- tetragonal K-Ni-Al compound KNiAl6 in #123: ML-DFT (r2SCAN) mean interband ε2 from 800 to 2500 nm 27
- monoclinic Mn-Pt-Au compound Mn2PtAu4 in #12: ML-DFT (r2SCAN) Young's modulus 112 GPa
- GdAu3O6 in P-1: ML-DFT (r2SCAN) elastic constant (C13) 87 GPa
- tetragonal Pa6Ra6Rb3AsO25 in #82: ML-r²SCAN shifted to the HSE06 gap estimated onset above band gap 0.35 eV
- monoclinic GeTeSe in #12: ML-r²SCAN+rVV10 cohesive energy with spin-orbit coupling 3.0 eV/atom
- Sr6YZn2 in C2/m: ML-DFT (r2SCAN) net magnetic moment 0.01 μB/atom
- orthorhombic strontium molybdenum tungsten carbide (Sr2MoWC4) in #62: ML-DFT (r2SCAN) Debye temperature 384 K
- Cd4Te3Se in P-43m, V on Cd's site, in the growth that favours it most: ML-r²SCAN+rVV10 with HSE06 band edges (remark: further charges may be stable) formation energy with Fermi level at valence band top (charge -1) 3.5 eV
- monoclinic Ba-Au-Pd-Bi compound BaAuPdBi2 in #11: ML-r²SCAN+rVV10 Poisson ratio 0.36
- InP3O9 in Cc, neutral P vacancy, P-rich: ML-DFT (r2SCAN) change of net moment 1.1 μB
- Li2In2B2P4O16(OH)2 in P21/c: ML-r²SCAN shifted to the HSE06 gap direct absorption at 589 nm 0 per μm
- rhombohedral sodium cesium bromide (NaCs2Br3) in #146: ML-r²SCAN+rVV10 electron mass (along c) 0.4 m_e
- monoclinic Al9PaKAs3O24 in #15: ML-r²SCAN shifted to the HSE06 gap birefringence at long wavelengths 0.03
- monoclinic Y-Mo-Ni compound Y3Mo7Ni4 in #12: ML-DFT (r2SCAN) width of hyperbolic range 0.00 eV
- orthorhombic rubidium potassium zinc oxide (RbKZnO2) in #44: ML-r²SCAN+rVV10 distance to the next conduction band 3.1 eV
- orthorhombic rubidium tin bromide (Rb2SnBr4) in #65: ML-r²SCAN+SOC valence spin splitting coefficient α 0.000 eV Å